Surrogate-model predictions

Crystal; Theory; Remark; Work of separation [J/m²]
SrTe(100) [Fm3̄m] covered by TbN(100) [Fm3̄m]; estimated r2SCAN+rVV10; -; 0.54
TiN(001)/wurtzite-type GaN(112̄0) stack; estimated r2SCAN+rVV10; this method failed its lab check; 1.19
HgIn(112̄0) [R3̄m] covered by Zn(0001) [P6₃/mmc]; estimated r2SCAN+rVV10; -; 1.02
Cr₂O₃(0001) [R3̄c] covered by CuAl₂(110) [I4/mcm]; estimated r2SCAN+rVV10; this method failed a lab check: work of separation; 3.12
Ga(010)/BaO-terminated cubic perovskite-type BaTiO₃(001) stack; estimated r2SCAN+rVV10; this method failed a lab check: a work of adhesion's change between two substrates; 0.59
Ca₄Bi₂O(001) [I4/mmm] covered by Tm(101̄0) [P6₃/mmc]; estimated r2SCAN+rVV10; this method failed a lab check: work of separation; 1.04
Nb₃Te(111) [Pm3̄n] covered by Ba₃SnO(111) [Pm3̄m]; estimated r2SCAN+rVV10; -; 2.23
P63/mmc PdTe(0001) on C2/m Hf2Te(100); estimated r2SCAN+rVV10; -; 1.93
AlF₃(112̄0) [R3̄c] covered by Co(110) [Fm3̄m]; estimated r2SCAN+rVV10; this method failed a lab check: work of separation; 0.5
Pm-3m MgPd(100) on Fm-3m NaCl(100); estimated r2SCAN+rVV10; this method failed a lab check: work of separation; 0.58
Al(111) [Fm3̄m] covered by Ag₂F(011̄1) [P3̄m1]; estimated r2SCAN+rVV10; -; 2
HfN(100) [Fm3̄m] covered by Mn₂Au(001) [I4/mmm]; estimated r2SCAN+rVV10; -; 3.59
TbNiSb(110) [F4̄3m] covered by BaTiO₃(110) [P4mm]; estimated r2SCAN+rVV10; -; 1.51
P4/mbm Hf3Si2(110) on P4/nmm LaOF(100); estimated r2SCAN+rVV10; this method failed a lab check: work of separation; 1.61
P4/mmm MnPt(110) on P6/mmm NbB2(0001); estimated r2SCAN+rVV10; -; 4.55
NiSi(001) [Pnma] covered by ScB₂(101̄1) [P6/mmm]; estimated r2SCAN+rVV10; -; 2.89
Na₂S(110) [Fm3̄m] covered by MoO₂(100) [P4₂/mnm]; estimated r2SCAN+rVV10; this method failed a lab check: work of separation; 0.57
Sc(0001)/litharge-type PbO(001) stack; estimated r2SCAN+rVV10; this method failed a lab check: a work of adhesion's change between two substrates; 0.85
P-62m TaN(10-11) on Cmcm YSi(010); estimated r2SCAN+rVV10; -; 2.24
Mg₃Nb₆O₁₁(0001) [P3̄m1] covered by HfO₂(101) [P4₂/nmc]; estimated r2SCAN+rVV10; -; 1.52
CoSi₂(110) [Fm3̄m] covered by YPt₂(110) [Fd3̄m]; estimated r2SCAN+rVV10; -; 3.49
Pm-3m TmIn3(110) on Pm-3n Mo3Ga(100); estimated r2SCAN+rVV10; -; 3.04
I4/mcm Nb5Si3(110) on Pm-3m Ca3BiN(100); estimated r2SCAN+rVV10; this method failed a lab check: work of separation; 1.75
KAlF₄(001) [P4/mbm] covered by Li₃P(0001) [P6₃/mmc]; estimated r2SCAN+rVV10; -; 0.56